Estimates, from a fitted model

Columns: ML-estimated Debye temperature [K]; ML-estimated thermal conductivity [W m⁻¹ K⁻¹]
LuCu4Se = 242 24.7
Y2Pd12As7 = 236 6.4
Mn2.41Fe0.25Ir5Si2 = 305 14.6
Sc5Bi4Se = 233 20.4
HoPtZn = 220 22.9
Al3Au10 = 153 29.7
In0.2Cu0.8 = 285 119
NdSnPt2 = 226 18.3
orthorhombic S7Sb2Te4 (P2_12_12_1) = 172 1.05
DyNiAl = 292 15.1
VGaRh2 = 377 8.6
Eu2Mg2In = 195 9.5
Ce2Rh3Si4.25Ge0.75 = 352 2.98
Si0.0612Fe2.92Te2Ge0.9588 = 213 5.3
ScSiOs = 369 9.4
Cs4AlNaP4O14 = 303 0.97
BSi2Sn (Cmcm) = 392 37.9
LaYS3 (lanthanum yttrium sulfide) = 299 1.55
MgPtIn (F-43m) = 223 63
Ce0.5Hf0.5MnSi = 351 3.14
Ni0.4Mn0.6 = 399 27.9
Fe2.92Ge1.02Te0.8O1.2 = 244 4.74
PdSi3P2 (P1) = 481 9.7
ScCo2Si2 = 526 38.7
Ti6N5O4 = 694 7.0
CsBaAsS3 = 168 0.65
cubic Mo0.97Re0.03 (Im-3m) = 451 120
AlCo9P2 = 430 7.2
tetragonal Ru0.76Co0.24O2 (P4_2/mnm) = 535 10.2
monoclinic AsZn2Br0.95N0.05O4 (P2_1/m) = 304 2.06
cubic TaTiCoNb (Im-3m) = 300 26.0
CuInS1.38Se0.62 = 253 3.74